Estimated by a model fitted to DFT

{"formula": "film of SnO2(101) on LuTaO4(11-1)", "xc": "surrogate r2SCAN+rVV10", "work of separation [J/m²]": 1.46}